Neural-network predictions for real and hypothetical materials

According to ML-r2SCAN+rVV10, a Pt3Sn (111) coating on Ga-terminated Ti2GaC (0001) (remark: this method failed a lab check) has a work of separation of 3.19 J/m². According to ML-r2SCAN+rVV10, ordered Cd0.5Zn0.5Cl2 [#110] (temperature: 300) has a mean lattice thermal conductivity with one isotope of each element at 300 K by the Boltzmann equation in r2SCAN of 0.46 W/(m K). At the ML-DFT-r2SCAN level, a (11-4)-oriented Fe5Co2Al7 surface [#10] shows a surface energy of 2.06 J/m2. At the ML-DFT-r2SCAN level, Sr2Y2As3 [R-3m] shows an estimated band gap of 0.00 eV. At the ML-r2SCAN+rVV10 level, a monoclinic MoTe2 (001)/V3S (110) junction (remark: this method failed a lab check) shows a work of separation of 1.23 J/m². According to ML-DFT-HSE06, Ca2NBr [Fd-3m] has an electronic permittivity of 4.39. At the ML-PBEsol+SOC level, Rh3Zn5 [Cmmm] shows a phonon-limited resistivity at 300 K of 9.7 μΩ cm. According to ML-RPBE, the (021) surface of Si9Ge3Pt4 [Cmcm] has an adsorption energy of C by RPBE of 2.83 eV.